{"compound": "amorphous SiO2/HfO2 with an oxide layer of 50% Li and 50% Ba", "method": "ML-r2SCAN", "remark": "a learned potential made the glass; this method failed a lab check; the HfO2 is largely crystalline", "ΔVt [V]": -1.18}
{"compound": "amorphous SiO2/HfO2 interface modified by an oxide layer of 75 at.% Nd and 25 at.% Li on a cation basis", "method": "ML-r2SCAN", "remark": "a learned potential made the glass; this method failed a lab check; the HfO2 is largely crystalline", "ΔVt [V]": -0.69}
{"compound": "amorphous SiO2/HfO2 with an oxide layer of 50% Sr and 50% In", "method": "ML-r2SCAN", "remark": "a learned potential made the glass; this method failed a lab check; the HfO2 is largely crystalline", "ΔVt [V]": -0.78}
{"compound": "amorphous SiO2/HfO2 interface modified by an oxide layer of 75 at.% Gd and 25 at.% Nb on a cation basis", "method": "ML-r2SCAN", "remark": "a learned potential made the glass; this method failed a lab check; the HfO2 is largely crystalline", "ΔVt [V]": -0.30}
{"compound": "amorphous SiO2/HfO2 interface modified by an oxide layer of 75 at.% Ta and 25 at.% Mg on a cation basis", "method": "ML-r2SCAN", "remark": "a learned potential made the glass; this method failed a lab check; the HfO2 is largely crystalline", "ΔVt [V]": -0.16}
{"compound": "amorphous SiO2/HfO2 interface modified by an oxide layer of 75 at.% Ba and 25 at.% Sc on a cation basis", "method": "ML-r2SCAN", "remark": "a learned potential made the glass; this method failed a lab check; the HfO2 is largely crystalline", "ΔVt [V]": -1.13}
{"compound": "a-SiO2/a-HfO2 interface with MoO_x interlayer (Mo dose 10.9×10¹⁴ cm⁻²)", "method": "ML-r2SCAN", "remark": "a learned potential made the glass; this method failed a lab check; the HfO2 is largely crystalline", "ΔVt [V]": -0.25}
{"compound": "amorphous SiO2/HfO2 interface modified by an oxide layer of 75 at.% Nd and 25 at.% Al on a cation basis", "method": "ML-r2SCAN", "remark": "a learned potential made the glass; this method failed a lab check; the HfO2 is largely crystalline", "ΔVt [V]": -0.46}